According to ML-r²SCAN+rVV10, 1L-ZrSe2 on a ZrTe2 electrode has an unrelaxed work of adhesion of 0.25 J/m2.
At the ML-r²SCAN+rVV10 level, 1L-InSe on a PdTe2 electrode shows an unrelaxed work of adhesion of 0.28 J/m2.
According to ML-r²SCAN+rVV10, 1L-SnSe2 on an Au (110) electrode has an unrelaxed work of adhesion of 0.99 J/m2.
At the ML-r²SCAN+rVV10 level, 1L-MoSi2N4 on a Td-MoTe2 electrode shows an unrelaxed work of adhesion of 0.27 J/m2.
At the ML-r²SCAN+rVV10 level, 1L-SnSe on a Cd (0001) electrode shows an unrelaxed work of adhesion of 0.56 J/m2.
According to ML-r²SCAN+rVV10, monolayer α-In2Se3 (tetrahedral In down) on Re(0001) has an unrelaxed work of adhesion of 3.04 J/m2.
According to ML-r²SCAN+rVV10, 1L-h-BN on a Sb (01-12) electrode has an unrelaxed work of adhesion of 0.29 J/m2.
According to ML-r²SCAN+rVV10, monolayer Sb2Te3 on Zr(10-10) has an unrelaxed work of adhesion of 4.74 J/m2.
At the ML-r²SCAN+rVV10 level, 1L-PtSe2 on a ZrC (100) electrode shows an unrelaxed work of adhesion of 0.78 J/m2.
According to ML-r²SCAN+rVV10, 1L-h-BN on a RhTe2 electrode has an unrelaxed work of adhesion of 0.25 J/m2.
At the ML-r²SCAN+rVV10 level, 1L-PtSe2 on a Ti (10-10) electrode shows an unrelaxed work of adhesion of 5.46 J/m2.
At the ML-r²SCAN+rVV10 level, 1L-BiOCl on a Ru (10-10) electrode shows an unrelaxed work of adhesion of 0.71 J/m2.
According to ML-r²SCAN+rVV10, 1L-TiS3 on a Zn (10-10) electrode has an unrelaxed work of adhesion of 0.45 J/m2.
At the ML-r²SCAN+rVV10 level, 1L-MoSSe (S side down) on an AuAl2 (111) electrode shows an unrelaxed work of adhesion of 0.76 J/m2.
At the ML-r²SCAN+rVV10 level, 1L-PdS2 on an Os (0001) electrode shows an unrelaxed work of adhesion of 2.79 J/m2.
At the ML-r²SCAN+rVV10 level, 1L-BiOCl on a HfSiS electrode shows an unrelaxed work of adhesion of 0.23 J/m2.